None of the values below was calculated or measured; each is a machine-learned estimate of what the named method would yield. Some random noise has been added.

The interfacial work of separation (both surfaces relaxed, impurity retained by the one that binds it more strongly) obtained with estimated r2SCAN for Ru (0001) on LiF (001) (rock salt type) with F impurities at 1.3e15 cm⁻² between them (remark: not checked against measurements) is 0.12 J/m2.
Turning to the Ag (001)/Ti2N (101) (anti-rutile type) interface with 4.7 atoms of B per square nanometre (remark: this method has passed no lab check, and failed one on pairs that react), the estimated r2SCAN+rVV10 film-substrate work of separation (including relaxation, with the impurity remaining on the surface where it is more stable) amounts to 2.8 J/m2.
The relaxed work of separation for a film of Rh (001) on SiO2 (0001) (quartz structure) with Mg at a coverage of 0.20 ML at the interface (remark: not checked against measurements), according to estimated r2SCAN, is about 0.21 J/m2.
The estimated r2SCAN relaxed interfacial work of separation for Sc (0001) on W2C (111) (ζ-Fe2N type) with an amount of B equivalent to 1.29 ML where the two meet (remark: not checked against measurements) is 3.3 J/m2.
For the separation energy per unit area (after relaxation, impurity kept on the side that minimizes the energy) of CuAu (101) on TaC (001) (rock salt type) with Zr at 5.0 atoms per nm² where the two meet (remark: not checked against measurements), estimated r2SCAN yields 2.0 J/m2.
